Properties predicted by machine learning for materials that may not exist.

We ran ML-r2SCAN meta-GGA on Ca6Lu3Si18Ni2Ru6 (P4/mmm, No. 123) and found that its plasma energy is 2.84 eV.
When a lithium substitutional on zinc in Zn4P6N12O (I-43m, No. 217) is calculated with ML-r2SCAN with HSE06 band edges (remark: further charges may be stable), the acceptor ionization energy (0/−1) is 0.91 eV.
When AgTaO3/PbZrO3 on CaSnO3(001) is calculated with an ML model of a dielectric-dependent hybrid+SOC (remark: this method failed a lab check), the ΔEv (first layer relative to the second layer) is -0.27 eV.
When W-doped Pd at 450 K is calculated with ML-r2SCAN meta-GGA, the grain boundary segregation free energy is -0.17 eV.
We ran ML-r2SCAN meta-GGA on the amorphous ZrO2–V3Ba interface (remark: a learned potential made the glass) and found that its work of adhesion Wad for rigid separation is 2.59 J/m^2.
We ran ML-r2SCAN+rVV10 with HSE06 band edges on hexagonal Co(0001) on a SiSe2(010) substrate, lattice match 2 (remark: this method failed a lab check) and found that its ΦBn is 0.88 eV.
When Br-doped Ag at 450 K is calculated with ML-r2SCAN meta-GGA, the grain boundary segregation free energy is -0.57 eV.
We ran ML-r2SCAN meta-GGA on Nb3OAs3 (I-43m, No. 217) and found that its formation energy per atom is -0.98 eV per atom.
We ran ML-r2SCAN+rVV10 on Rh2UO6 (P-31m) and found that its formation energy per atom is -1.96 eV per atom.
We ran ML-r2SCAN meta-GGA on Zr7TiNi8CAs7 (Pm) and found that its plasma energy is 1.72 eV.
When Ag2ZnSiO4 (Pc, No. 7) is calculated with an ML model of an optimally tuned hybrid with spin-orbit coupling, the predicted bandgap is 3.16 eV.
We ran ML-r2SCAN meta-GGA on SrLi11LaFeRu (Cmcm, No. 63) and found that its incompressibility is 20.0 GPa.
When dicalcium manganate (Ca2MnO4) (Pnma, No. 62) is calculated with ML-HSE06 hybrid DFT (remark: without LO-TO splitting), the maximum zone-center phonon frequency (no LO-TO splitting) is 796 cm⁻¹.
When Zn5Te4Se (P3m1) (at 300 K) is calculated with ML-r2SCAN+rVV10, the lattice contribution to thermal conductivity in the isotopically pure limit is 9.5 W/(m·K).
We ran ML-r2SCAN+rVV10 on a (0001)-oriented surface of Ba2RhSi (P63/mmc, No. 194) and found that its WF is 2.68 eV.
When amorphous Bi44Al34Mg22 oxide is calculated with ML-r2SCAN+rVV10 (remark: a learned potential made the glass), the volumetric mass density is 6.21 g/cc.
When amorphous Sc-doped WO3 (12 cation % Sc) is calculated with ML-r2SCAN+rVV10 (remark: a learned potential made the glass), the formation energy is -2.37 eV per atom.
We ran ML-r2SCAN meta-GGA on RhAs on AlGaN2(10-10) and found that its interfacial energy per unit area (γ_int) is 1.89 J/m^2.
We ran ML-HSE06 hybrid DFT on LaFe6Pd2TlSb24 (C2/m, No. 12) and found that its predicted bandgap is 0.00 eV.
We ran ML-HSE06 hybrid DFT on the (102) surface of SrTa6MnO17 (I-42d) (from the bulk band edges) and found that its E_vac − E_VBM is 7.32 eV.
We ran an ML model of the study of a defect (r2SCAN+rVV10, against HSE06's band edges) on a titanium substitutional on silicon in Ge2SiSe6 (C2/c, No. 15) (remark: further charges may be stable) and found that its defect formation energy at mid-gap under the most favorable growth conditions is 0.55 eV.
We ran ML-HSE06 hybrid DFT on K3YU2O9 (P-3m1, No. 164) and found that its predicted bandgap is 3.78 eV.
We ran ML-r2SCAN meta-GGA on Rh2MnSi (I4/mmm, No. 139) and found that its formation energy per atom is -0.72 eV per atom.
We ran ML-r2SCAN+rVV10 with HSE06 band edges on NaF(001) with a Re(0001) overlayer and found that its ΦBn is 4.17 eV.